Estimates, from a fitted model

compound | ML-estimated hardness [HV]
FeCoMnPd (space group Fm-3m), 300
GeIr3, 800
Cr2ScGe2, 597
Ta7Co3P8, 1200
La2Zr3Sc3Te9, 280
Ta1.79Mn1.21, 1100
Y0.5Dy0.5Ag, 160
Ga3Fe7Co3C6, 750
Cu1.1Pt0.83Pd0.14Bi0.873Sb0.097S2.96, 160
NdGa4, 350
HfZrMoC3, 2200
TbLiGe (space group P-62m), 440
Ca0.97Bi1.99As0.015P0.005O4, 310
CoOS, 900
Mn0.828Fe1.242Co1.04Ga, 538
SnAg2, 200
HfZrTiNbFeC5, 2200
Ge6Co3CuO2, 700
CrAl4Se, 490
TmAl2As2, 450
ScRh3B0.2C0.8 (space group No. 221), 570
BaSc2Br8, 100
In6As (space group No. 166), 90
Zn0.35Co0.65Cu2SnS4, 320
Ag2Zn0.85Mg0.15SnS4 (space group No. 82), 210
LiCeEuS3, 240
PTa2O5, 1000
strontium chlorate, 130
HoOs2Sb2, 480
Sb2Sn2O7, 681
Zr0.69Ta0.31O2 (space group No. 191), 1100
Pt0.87Rh0.13, 80